Machine-learning estimates for known or invented materials (not simulated directly)

| formula | symmetry | case | functional | remark | result |
|---|---|---|---|---|---|
| Ba5MgIn2 | C222 | - | ML-r²SCAN, quasi-harmonic to first order | - | average linear CTE at 300 K (r2SCAN) 20.9 ppm/°C |
| IrTe2 contact to monolayer WS2 | - | - | ML-r²SCAN+rVV10 with HSE06 band edges | this method failed a lab check | φ_Bn 1.10 eV |
| LiTaMoO5 | P-1 | - | ML-r²SCAN+U | - | shear modulus μ 80 GPa |
| amorphous Nb0.7Sm0.3O2.2 on 4H-SiC | - | - | ML-r²SCAN with hybrid band edges | a learned potential made the glass; this method failed a lab check; 4f levels left out | conduction band discontinuity (Nb0.7Sm0.3O2.2 relative to 4H-SiC) -0.22 eV |
| ZrTa8Mn3V3Ru2 | C2/m | - | ML-DFT-r2SCAN | - | formation energy -0.18 eV per atom |
| amorphous W76In24 oxynitride with 31% N | - | - | ML-r²SCAN+rVV10 | a learned potential made the glass | Young's modulus 76 GPa |
| CuPN2 | I-42d | - | ML-DFT-r2SCAN | - | r2SCAN-calculated ε_inf 6.14 |
| amorphous Ta0.76Sr0.12Al0.12Ox | - | - | ML-r²SCAN+rVV10 | a learned potential made the glass | formation energy per atom (E_form) -3.11 eV per atom |
| BiNiTaO6 | P42nm | - | ML-DFT-HSE06 | - | formation energy -1.74 eV per atom |
| Mg4Mo4O11 | P1 | temperature: 300 K | ML-DFT-r2SCAN | - | lattice thermal conductivity κ_l in the absence of isotopic disorder 10.3 W/(m K) |
| amorphous Si66Ge34 oxynitride with 57% N | - | - | ML-DFT-r2SCAN | a learned potential made the glass | ε_s 7.6 |
| amorphous germanium scandium yttrium oxynitride (Ge0.68Sc0.21Y0.11O1.408N0.288) | - | - | ML-DFT-r2SCAN | a learned potential made the glass | formation energy per atom (ΔE_f) -2.26 eV per atom |